According to ML-r²SCAN with HSE06 band edges, a vacancy on the Se sublattice in Cd$_{2}$SeS (P$\bar{4}$m2, No. 115) (at the chemical potential limit most favorable to the defect) (remark: further charges may be stable) has a ΔH$_{f}$ (E$_{F}$ = E$_{VBM}$ + E$_{g}$/2) of 1.09 eV.